Estimates only: a machine-learned model predicted what each named method would give, and no value below is a calculation or measurement. Some random noise has been added.

For an overlayer of Rh(001) on BaWO4(001) with 11.1 atoms of B per square nanometre at the buried interface (remark: not checked against measurements), the surrogate r2SCAN work of separation after relaxation is 0.5 J m⁻².
For Cr(110) on Pd2Si(11-21) with 6.6 S atoms per square nanometre trapped beneath the film (remark: this method has passed no lab check, and failed one on pairs that react), the interfacial work of separation (both surfaces relaxed, impurity retained by the one that binds it more strongly) expected from surrogate r2SCAN+rVV10 is about 0.93 J m⁻².
Turning to the (B_i + Hf_i) complex in 3C-GaP, the surrogate HSE06 binding energy of the complex (neutral defects, energy cost of separating the pair) amounts to 1.48 eV.
Based on surrogate r2SCAN, the interfacial work of separation for an overlayer of Bi(0001) on N-ended tungsten carbide-structured TaN(10-12) with 1.2e15 Zr atoms per square centimetre at the buried interface (remark: not checked against measurements) is estimated at 1.9 J m⁻².
Surrogate HSE06 predicts the total binding energy (neutral cluster relative to all its separate neutral parts, positive if bound) for the dopant-decorated vacancy Se2Ga2V in Ge to be 5.5 eV.
As for a phosphorus substitutional on silicon paired with an interstitial fluorine atom (P$_{\mathrm{Si}}$–F$_{\mathrm{i}}$) in zincblende SiGe (ordered mixed crystal), the binding energy (positive if they attract) (between neutral defects) with surrogate HSE06 comes out at 1.3 eV.
Using surrogate HSE06, we find that the pairing energy (neutral defects, energy released on pairing) for interstitial Al next to interstitial B in wurtzite ZnO (P63mc) is -0.3 eV.
With the surrogate HSE06 functional, the total binding energy (energy released on assembling the neutral cluster from isolated neutral defects) for a vacancy whose nearest neighbours include one Se and one Te in silicon works out to 5.82 eV.
Modelling the interface between Os(0001) and Nb2O5(110) containing O at a dose of 1.4e15 cm^-2 (remark: not checked against measurements) with surrogate r2SCAN, one finds that the work of separation (relaxed, with the impurity staying on whichever surface gives the lower energy) is 0.28 J m⁻².
For reference, the surrogate HSE06 interstitial binding energy (relative to the existing neutral cluster and a distant neutral interstitial, positive if bound) for the dopant-decorated vacancy Al4V in α-Ge with one F atom in an interstitial position attached is 3.1 eV.
Property: binding energy (positive if they attract) (between neutral defects); system: Te on O's site next to interstitial Zr in HfSiO4 (I41/amd); surrogate HSE06 value: about 1.2 eV.
